Neural-network predictions (not simulated directly)

We ran ML-r²SCAN+SOC on Li₂NdCuOSeS (space group No. 59) and found that its conduction spin splitting coefficient α is 0.0000 eV Å. We ran ML-r²SCAN+SOC on CsSc(SiO₃)₂ (space group No. 148) and found that its conduction spin splitting coefficient α is 0.0000 eV Å. We ran ML-r²SCAN+SOC on CaZn₂P₄H₁₆F₁₀ (space group No. 148) and found that its conduction spin splitting coefficient α is 0.0000 eV Å. When tin selenide (space group No. 70) is calculated with ML-r²SCAN+SOC, the conduction spin splitting coefficient α is 0.0000 eV Å. When BaNa₂S₂ (space group No. 139) is calculated with ML-r²SCAN+SOC, the conduction spin splitting coefficient α is 0.0000 eV Å. We ran ML-r²SCAN+SOC on C₇H₅OBr (space group No. 2) and found that its conduction spin splitting coefficient α is 0.0000 eV Å. We ran ML-r²SCAN+SOC on CsBSe2 (space group P-1) and found that its conduction spin splitting coefficient α is 0.0000 eV Å. We ran ML-r²SCAN+SOC on CsNaAl₂O(AsO₄)₂ (space group No. 62) and found that its conduction spin splitting coefficient α is 0.0000 eV Å. We ran ML-r²SCAN+SOC on RbNaB₂Cl₈ (space group No. 166) and found that its conduction spin splitting coefficient α is 0.0000 eV Å. When AgCuP2O6 (space group C2/c) is calculated with ML-r²SCAN+SOC, the conduction spin splitting coefficient α is 0.0000 eV Å. We ran ML-r²SCAN+SOC on BaAgInSe3 (space group P21/m) and found that its conduction spin splitting coefficient α is 0.0000 eV Å. We ran ML-r²SCAN+SOC on KTbZnTe₃ (space group No. 33) and found that its conduction spin splitting coefficient α is 0.1521 eV Å. We ran ML-r²SCAN+SOC on C₆H₅Cu₂N₅ (space group No. 14) and found that its conduction spin splitting coefficient α is 0.0000 eV Å. When Na₂LiIrBr₆ (space group No. 64) is calculated with ML-r²SCAN+SOC, the conduction spin splitting coefficient α is 0.0000 eV Å. We ran ML-r²SCAN+SOC on SrGaF5 (space group P213) and found that its conduction spin splitting coefficient α is 0.0584 eV Å. We ran ML-r²SCAN+SOC on GeS (space group P4/m) and found that its conduction spin splitting coefficient α is 0.0000 eV Å. When Ag₅AuSe₄ (space group No. 1) is calculated with ML-r²SCAN+SOC, the conduction spin splitting coefficient α is 0.3107 eV Å. When Cu₂InLaSe₂S₂ (space group No. 5) is calculated with ML-r²SCAN+SOC, the conduction spin splitting coefficient α is 0.1052 eV Å. We ran ML-r²SCAN+SOC on LiBSe₂ (space group No. 15) and found that its conduction spin splitting coefficient α is 0.0000 eV Å. We ran ML-r²SCAN+SOC on NaBa₂Br₅ (space group No. 14) and found that its conduction spin splitting coefficient α is 0.0000 eV Å. When KReO₃S (space group No. 14) is calculated with ML-r²SCAN+SOC, the conduction spin splitting coefficient α is 0.0000 eV Å. We ran ML-r²SCAN+SOC on KLi6Sn3AtO13 (space group P-1) and found that its conduction spin splitting coefficient α is 0.0000 eV Å. When lutetium chloride (space group No. 148) is calculated with ML-r²SCAN+SOC, the conduction spin splitting coefficient α is 0.0000 eV Å. We ran ML-r²SCAN+SOC on BaNa₂HClO₇ (space group No. 15) and found that its conduction spin splitting coefficient α is 0.0000 eV Å. We ran ML-r²SCAN+SOC on K₃Y₂AcTe₆ (space group No. 12) and found that its conduction spin splitting coefficient α is 0.0000 eV Å. When LiDy(SeO₄)₂ (space group No. 12) is calculated with ML-r²SCAN+SOC, the conduction spin splitting coefficient α is 0.0000 eV Å. When Cs₃GaAs₂ (space group No. 14) is calculated with ML-r²SCAN+SOC, the conduction spin splitting coefficient α is 0.0000 eV Å. When C5H5N9O6 (space group P-1) is calculated with ML-r²SCAN+SOC, the conduction spin splitting coefficient α is 0.0000 eV Å. When C₈H₁₆Br₄Te₄Sn (space group No. 63) is calculated with ML-r²SCAN+SOC, the conduction spin splitting coefficient α is 0.0000 eV Å. When CsNaSiTe₃ (space group No. 12) is calculated with ML-r²SCAN+SOC, the conduction spin splitting coefficient α is 0.0000 eV Å. When MgBeSn₂P₄ (space group No. 82) is calculated with ML-r²SCAN+SOC, the conduction spin splitting coefficient α is 0.0820 eV Å. We ran ML-r²SCAN+SOC on MnThSe3 (space group Cmcm) and found that its conduction spin splitting coefficient α is 0.0000 eV Å.